Estimates for ideal, clean interfaces

R-3m KErS2(0001) on C2/c PrNbO4(22-1) was studied in ML-predicted r2SCAN+rVV10, where its work of separation equals 0.29 J/m². a hexagonal TaGe2(10-10)/cubic HoRh(100) junction was studied in ML-predicted r2SCAN+rVV10, where its work of separation equals 3.91 J/m². a rhombohedral Bi(01-12)/hexagonal Ti3Al(0001) junction was studied in ML-predicted r2SCAN+rVV10, where its work of separation equals 2.44 J/m². Within ML-predicted r2SCAN+rVV10, a cubic YB6(110)/tetragonal V3B2(110) junction is found to have a work of separation of 4.64 J/m². a tetragonal FePt(101)/tetragonal Co2B(110) junction was studied in ML-predicted r2SCAN+rVV10, where its work of separation equals 3.7 J/m². Within ML-predicted r2SCAN+rVV10, a cubic LaPt2(111)/monoclinic ZrSe3(001) junction (remark: this method failed a lab check: work of separation) is found to have a work of separation of 1.7 J/m². Within ML-predicted r2SCAN+rVV10, Au(111) bonded to CrB-structured NbB(111) (remark: this method has passed no lab check, and failed one on pairs that react) is found to have a work of separation of 2.87 J/m². an orthorhombic Cu2SnTe3(121)/orthorhombic CsCuO(110) junction was studied in ML-predicted r2SCAN+rVV10 (remark: this method failed a lab check: work of separation), where its work of separation equals 0.48 J/m². Within ML-predicted r2SCAN+rVV10, an orthorhombic MgTi2O5(001)/orthorhombic Ca2Sn(100) junction is found to have a work of separation of 1.3 J/m². Within ML-predicted r2SCAN+rVV10, a tetragonal NbP(001)/cubic ThGe(100) junction is found to have a work of separation of 2.92 J/m². Within ML-predicted r2SCAN+rVV10, a cubic Ti3InN(100)/hexagonal NaO(10-10) junction (remark: this method failed a lab check: work of separation) is found to have a work of separation of 4.35 J/m². Within ML-predicted r2SCAN+rVV10, an orthorhombic PdGe(101)/tetragonal Ta3B2(111) junction is found to have a work of separation of 3.52 J/m². a trigonal Sm2O2Se(01-11)/trigonal BaMg2Bi2(10-11) junction was studied in ML-predicted r2SCAN+rVV10, where its work of separation equals 0.64 J/m². Within ML-predicted r2SCAN+rVV10, a cubic Nb3Sn(100)/monoclinic ZnV2O6(201) junction (remark: this method failed a lab check: work of separation) is found to have a work of separation of 2.86 J/m². Within ML-predicted r2SCAN+rVV10, P63/mmc Zr3Al3C5(0001) on P4/mmm MnPt(110) is found to have a work of separation of 2.96 J/m². Within ML-predicted r2SCAN+rVV10, R-3m Bi(01-12) on P-3m1 Sc2C(0001) is found to have a work of separation of 2.3 J/m².